ML estimates for possibly hypothetical materials (not first-principles results)

- C29H28O4 (I-4): ML-r2SCAN+rVV10 shifted to the HSE06 gap absorption coefficient at 589 nm from direct transitions 0.0 per μm
- orthorhombic Ca2RaTe3 (Immm, #71): ML-r2SCAN shifted to the HSE06 gap + spin-orbit coupling double refraction for 589 nm light 0.042
- Mn4AuGaC2 (P-6m2): ML-r²SCAN magnetization M 0.001 μB per atom
- rhombohedral CaRuAc2O6 (R-3, #148): ML-r2SCAN shifted to the HSE06 gap birefringence Δn at long wavelengths 0.089
- trigonal Si2Ge2P4Pd (P3m1, #156): ML-r²SCAN absorptive part ε_2 of the complex permittivity for 633 nm light 8.7
- orthorhombic InLiK2As2 (Cmce, #64), Mg(Li): ML-HSE06 (remark: further charges may be stable) (0/+) level's depth below the conduction band minimum 0.01 eV
- tetragonal SnNi2Mg2 (P4/mbm, #127): ML-r²SCAN interband contribution to ε_2 at 0.5 eV 66
- monoclinic Sc2Li2TeS6 (C2/m, #12): ML-r2SCAN + spin-orbit coupling r2SCAN band gap with spin-orbit coupling 1.84 eV